Machine-learning estimates, not calculations

Calculations on marcasite-type NiSb2(110)/cubic Ge(110) with ML-r2SCAN+rVV10 (remark: this method failed a lab check: work of separation) yield a work of separation (WoS) of 1.7 J/m^2.
With ML-r2SCAN+rVV10, we obtain for hexagonal MoP(10-11)/cubic Nb3Ge(110) a work of separation (WoS) of 4.5 J/m^2.
Calculations on hexagonal CrSb(0001)/cubic SrF2(111) with ML-r2SCAN+rVV10 (remark: this method failed a lab check: work of separation) yield a work of separation (WoS) of 1.14 J/m^2.
Calculations on tetragonal BiOCl(001)/orthorhombic PtF4(100) with ML-r2SCAN+rVV10 yield a work of separation (WoS) of 0.64 J/m^2.